Rough figures, taken from calculations and perturbed at random

{"formula": "HfO2", "sg": "Pca21", "case": "1NN complex of the N-on-O substitution with a single C atom replacing O", "xc": "approximate HSE06", "(0/-1) level measured from the valence band maximum [eV]": 3.91}
{"formula": "4H-SiC", "case": "H interstitial beside Sc replacing a Si atom", "xc": "approximate HSE06", "association energy for Sc_Si(-1) + H_i(-1) → Sc_Si–H_i(-2) [eV]": 0.2}